## In0.125Al0.4375Ga0.4375As/GaAs0.875Sb0.125 on GaAs(001)
ML-HSE06 with spin–orbit coupling results
remark: this method failed a lab check
hole barrier from the first layer into the second: -0.41 eV

## Al0.375Ga0.625N/In0.25Al0.125Ga0.625N on In0.125Al0.875N(0001)
ML-HSE06 with spin–orbit coupling results
remark: this method failed a lab check
hole barrier from the first layer into the second: -0.51 eV

## In0.4375Al0.5625As/GaP0.5625Sb0.4375 on GaSb(110)
ML-HSE06 with spin–orbit coupling results
remark: this method failed a lab check
hole barrier from the first layer into the second: -0.51 eV

## interface of Al0.6875Ga0.3125As0.5Sb0.5 with Zn0.375Hg0.625S0.875Se0.125, (001) orientation, at the in-plane lattice constant of InP
ML-HSE06 with spin–orbit coupling results
remark: this method failed a lab check
hole barrier from the first layer into the second: 0.81 eV